Machine-learning estimates for real and hypothetical materials.

orthorhombic Ga2Ni3Ca2 (Cmcm, orthorhombic) was studied in ML-r²SCAN, where its colour CIELAB (L*) equals 79.

rhombohedral GaPtSr2 (R3m, rhombohedral) was studied in ML-r²SCAN, where its formation energy with spin-orbit coupling equals -0.7 eV/atom.

Within ML-r²SCAN, orthorhombic Ba7GePdPt6 (Immm, orthorhombic) is found to have a lowest plasma frequency of 1.4 eV.

Within ML-r²SCAN, orthorhombic Ta2PbSe4 (Pmc21, orthorhombic) is found to have a cohesive energy of 5.0 eV/atom.

Im-3m W(110) on P-62m TaN(10-10), fit 2 was studied in ML-r²SCAN+rVV10, where its shortest distance across equals 2.1 Å.

Within ML-r²SCAN and HSE06, rhombohedral TcCr6O12 (R-3, rhombohedral) is found to have a total infrared intensity of 20426 km/mol.

Within ML-r²SCAN+rVV10, a-Ge15Te2Se83 (remark: a learned potential made the glass) is found to have a mean bond length of 2.38 Å.

monoclinic Cr5KC3S10 (C2/m, monoclinic) (300 K) was studied in ML-r²SCAN, where its frequency below which heat is carried (50%) equals 76 cm-1.

LaPtGa2Si (I4mm) was studied in ML-r²SCAN, where its hydrostatic bulk modulus equals 107 GPa.

monoclinic CuMg2Na3O6 (C2/m, monoclinic) was studied in ML-r²SCAN shifted to the HSE06 gap, where its onset of direct absorption at 1 per μm equals 2.8 eV.

tetragonal CoMnAs (P4/nmm, tetragonal) was studied in ML-r²SCAN, where its interband ε2 (2 eV) equals 18.

Within ML-r²SCAN, monoclinic Pt2Ag2LaO4Te2 (C2/m, monoclinic) is found to have a cohesive energy with spin-orbit coupling of 4.5 eV/atom.

Sr10Ga7Cu15Ag3Sn2 (I-4m2) was studied in ML-r²SCAN, where its reflectance (450 nm) equals 51 %.

tetragonal Sr4YH5 (P4/mmm, tetragonal) was studied in ML-r²SCAN, where its elastic constant (C66) equals 23 GPa.

Within ML-r²SCAN, cubic ZrBa6O8 (Fm-3m, cubic) is found to have an electron Frohlich coupling of 3.0.

Within ML-r²SCAN, Li2MgIn (Fm-3m) is found to have a unscreened plasma energy of free electrons of 6.8 eV.